Estimates from a network trained on simulations for materials that may not exist

Compound; Functional; Remark; Result
In0.5Al0.5As0.875Sb0.125/GaP on AlP(001); ML-HSE06 with spin–orbit coupling; this method failed a lab check; conduction band offset of GaP with respect to In₀.₅Al₀.₅As₀.₈₇₅Sb₀.₁₂₅ 0.4 eV
a-TeO₂-Al₂O₃-ZnO (15.6 mol% Al₂O₃ and 10.4 mol% ZnO, balance TeO₂); ML-r2SCAN+rVV10; a learned potential made the glass; formation energy per atom -1.6 eV/atom